Estimated by a model fitted to DFT

## Pd₂Ge(101̄0)/NbTe₄(100) stack
ML-predicted r2SCAN+rVV10 results
work of interfacial separation: 1.43 J/m2

## ZrSe₃(101)/SrWO₄(001) stack
ML-predicted r2SCAN+rVV10 results
work of interfacial separation: 0.43 J/m2

## SrTiN₂(001)/Sr₂Sn(001) stack
ML-predicted r2SCAN+rVV10 results
work of interfacial separation: 0.56 J/m2

## Pnma Co2Si(101) on I-42d SiO2(110)
ML-predicted r2SCAN+rVV10 results
remark: this method failed a lab check: work of separation
work of interfacial separation: 1.86 J/m2

## Cmcm Hf3AlN(010) on R-3c Ti2O3(0001)
ML-predicted r2SCAN+rVV10 results
work of interfacial separation: 2.98 J/m2

## NiMnSb(110)/Pt₂Si(100) stack
ML-predicted r2SCAN+rVV10 results
work of interfacial separation: 2.49 J/m2

## ilmenite-type CaSnO₃(0001)/ZnSnF₆(011̄2) stack
ML-predicted r2SCAN+rVV10 results
work of interfacial separation: 0.68 J/m2

## ZrB₂(101̄1)/hexagonal MoS₂(0001) stack
ML-predicted r2SCAN+rVV10 results
remark: this method failed a lab check: work of separation
work of interfacial separation: 0.81 J/m2

## P63/mmc Co(0001) on P4/mmm Ba2Nb5O9(001)
ML-predicted r2SCAN+rVV10 results
work of interfacial separation: 1.87 J/m2

## Au(100)/AcH₂(110) stack
ML-predicted r2SCAN+rVV10 results
work of interfacial separation: 1.99 J/m2

## I4/mcm Ir3Si(101) on I41/amd TbVO4(110)
ML-predicted r2SCAN+rVV10 results
remark: this method failed a lab check: work of separation
work of interfacial separation: 1.33 J/m2

## P4/nmm LaOCl(001) on P63/mmc InGaO3(0001)
ML-predicted r2SCAN+rVV10 results
work of interfacial separation: 0.26 J/m2